Estimated by a model fitted to DFT

## LaSn₃(111) on top of ZnO(0001)B
estimated r²SCAN+rVV10 results
remark: this method failed a lab check: work of separation
work of interfacial separation: 2.1 J/m^2

## Fd-3m YPt2(110) on Fm-3m Li2S(110)
estimated r²SCAN+rVV10 results
remark: this method failed a lab check: work of separation
work of interfacial separation: 1.3 J/m^2